Estimated by a model fitted to DFT

NbB2(0001) (P6/mmm)/Pd2Si(10-10) (P-62m) interface / ML-r2SCAN+rVV10 / ideal work of separation (W_sep): 4.4 J m⁻²
HfH2(101) (I4/mmm)/TiB2(0001) (P6/mmm) interface / ML-r2SCAN+rVV10 / ideal work of separation (W_sep): 4 J m⁻²
Ni3Si(100) (Pm-3m)/SiTe2(10-10) (P-3m1) interface / ML-r2SCAN+rVV10 / ideal work of separation (W_sep): 2.7 J m⁻²
FeNi3(110) (Pm-3m)/Au(110) (Fm-3m) interface / ML-r2SCAN+rVV10 / ideal work of separation (W_sep): 3.2 J m⁻²